Estimates, from a fitted model

# ML-estimated Debye θ [K]; ML-estimated bulk modulus K [GPa]; ML-estimated formation energy [eV/atom]; ML-estimated linear thermal expansion coefficient [10⁻⁶/K]; ML-estimated thermal conductivity [W/m·K]
Sc2B: 490 90 -0.52 9.0 24.5
cubic Si5Os8 (space group #217): 320 294 -0.24 8.2 10.6
Gd2Ni0.75Fe0.25: 180 50.0 -0.21 14.9 3.10
NdCo4Cu3O12: 560 200 -1.4 9.1 6.4
cubic RhIrSb (space group #216): 260 203 -0.28 8.9 11.8
La0.2Ba0.8FeAsO0.85: 290 73 -1.6 13.7 2.32
Ce0.92Nd0.08O1.875: 450 194 -3.8 11.2 8.4
SiCo0.5Ni1.5O4: 640 184 -2.1 10.2 4.76
CoSiRu: 440 231 -0.46 10.3 7.5
Ca2YZrO6 (space group P21/c): 550 140 -3.6 9.3 3.36
YFe6Si6: 640 175 -0.47 10.5 5.5
ZrMnGe: 410 128 -0.68 11.7 5.9
Ni4Sb8.5Sn3.5: 240 76 -0.23 13.8 21.5
LuPt: 210 132 -1.2 13.0 40.4
CoSb8Se4: 210 49.8 -0.16 15.3 0.85
In5Cd2Pb: 120 41.2 -0.04 27.9 33.6
CaPdC3: 350 92 -0.10 12.9 19.1
Re3Ge6.9Sn0.1: 410 175 -0.03 10.3 11.4
ZrNiIn: 330 129 -0.55 11.3 13.2
Sr3Zn2(ClO2)2: 340 72 -2.6 16.5 2.18
Ba2TiReO6: 450 161 -2.9 9.0 3.71
La2ZnMnO6: 400 159 -2.9 11.5 2.56
LuSc2Zn5: 320 84 -0.45 15.2 25.0
In4FeS7: 260 56 -0.69 10.4 1.77